Values estimated by a neural network for real and hypothetical materials (not simulated directly):

ML-DFT (r2SCAN) run on Fe1 Hf3 Pd2 Sb3 (C2/m, #12) finished: worst-axis ρ_0λ = 70 ×10⁻¹⁶ Ω m²
ML-DFT (r2SCAN) run on Ag1 Ba4 Cr3 (P4/mmm, #123) finished: worst-axis ρ_0λ = 77 ×10⁻¹⁶ Ω m²
ML-DFT (r2SCAN) run on Ca1 Ga1 Ge1 Pd2 (I4mm, #107) finished: worst-axis ρ_0λ = 12.8 ×10⁻¹⁶ Ω m²
ML-DFT (r2SCAN) run on Ge1 Pt1 Ta1 (Pmm2, #25) finished: worst-axis ρ_0λ = 31.3 ×10⁻¹⁶ Ω m²
ML-DFT (r2SCAN) run on Ca6 Cu15 Ga10 Ge15 Pt4 (P-1, #2) finished: worst-axis ρ_0λ = 43.0 ×10⁻¹⁶ Ω m²
ML-DFT (r2SCAN) run on Co1 Mg1 Nb1 (P-62m, #189) finished: worst-axis ρ_0λ = 41.4 ×10⁻¹⁶ Ω m²
ML-DFT (r2SCAN) run on Al2 Ni15 Th2 (R-3m, #166) finished: worst-axis ρ_0λ = 20.4 ×10⁻¹⁶ Ω m²
ML-DFT (r2SCAN) run on Al3 Rh1 Zr4 (R-3m, #166) finished: worst-axis ρ_0λ = 25.6 ×10⁻¹⁶ Ω m²
ML-DFT (r2SCAN) run on Dy1 Mn6 Ta6 (Pccn, #56) finished: worst-axis ρ_0λ = 50.1 ×10⁻¹⁶ Ω m²
ML-r²SCAN+rVV10 run on La2NiSb (Cmcm) finished: worst-axis ρ_0λ = 102 ×10⁻¹⁶ Ω m²
ML-DFT (r2SCAN) run on Ru2 S2 Sb7 (Imm2, #44) finished: worst-axis ρ_0λ = 125 ×10⁻¹⁶ Ω m²
ML-DFT (r2SCAN) run on Ta2Nb5Pd (I4/mmm) finished: worst-axis ρ_0λ = 11.2 ×10⁻¹⁶ Ω m²
ML-r²SCAN+rVV10 run on In1 Te1 Y3 (P21/m, #11) finished: worst-axis ρ_0λ = 72 ×10⁻¹⁶ Ω m²
ML-DFT (r2SCAN) run on Pt9 Rh3 Sb6 Ti2 Zr4 (I4/mmm, #139) finished: worst-axis ρ_0λ = 84 ×10⁻¹⁶ Ω m²
ML-DFT (r2SCAN) run on As3 S2 Sc10 Ta2 (P-62m, #189) finished: worst-axis ρ_0λ = 48.6 ×10⁻¹⁶ Ω m²
ML-DFT (r2SCAN) run on Cu1 Ga2 W1 Zn1 (P4/mmm, #123) finished: worst-axis ρ_0λ = 18.9 ×10⁻¹⁶ Ω m²